Machine-learning estimates, not calculations

monoclinic HfO2, complex of one N atom in place of a host O atom and the N_O substitutional defect at nearest-neighbour separation | ML-HSE06 | energy lowering upon pairing, N_O(+2) + N_O(+4) → N_O–N_O(+6) 1.37 eV
wurtzite GaN, extra, interstitial N atom beside a missing Ga atom | ML-HSE06 | neutral complex dissociation energy 4.8 eV
monoclinic ZrO₂ [P2₁/c], pair made of a vanadium interstitial and substitutional W on the Zr site | surrogate HSE06 (remark: shallow levels aren't counted) | (4+/3+) transition level above the valence band 2.4 eV
4H-silicon carbide, Si-vacancy-assisted migration of Si-site vanadium, q=0 | estimated DFT-r2SCAN | migration barrier 5.05 eV
germanium, -2 state of Ge-site Ba with an adjacent Ge vacancy | ML-predicted HSE06 | kinetic barrier to long-range diffusion 2.13 eV
HfSiO4 [I41/amd], interstitial Mo diffusion, zircon-type, charge 0 | estimated HSE06 | migration barrier 0.95 eV
α-quartz SiO2 [P3221], nearest-neighbour configuration of substitutional Hf on the Si site and B on the Si sublattice | ML-predicted HSE06 | binding energy (positive if they attract) (B_Si(0) + Hf_Si(0) → B_Si–Hf_Si(0)) 0.52 eV
silicon, Li interstitial next to an extra, interstitial Ni atom | surrogate HSE06 | complex binding energy with E_F at mid-gap 0.08 eV
BAs [F-43m], Se_i [0], zinc-blende | ML-r2SCAN | kinetic barrier to long-range diffusion 1.64 eV
zinc-blende InP [F-43m], Cl occupying one P site directly beside the Na_i defect | surrogate HSE06 (remark: shallow levels aren't counted) | thermodynamic +3/+1 level above the valence band 0.75 eV
beta-Ga2O3, Al occupying one Ga site with the F interstitial as its nearest neighbour | estimated HSE06 | fixed-charge binding energy for Al_Ga(0) + F_i(0) → Al_Ga–F_i(0) 0.12 eV
HfZrO4 [Pc], first-neighbour pair formed by the La-on-Zr substitution and a single Sb atom replacing Zr, an ordered alloy | estimated HSE06 | energy released by the reaction La_Zr(-1) + Sb_Zr(+1) → La_Zr–Sb_Zr(0) 0.3 eV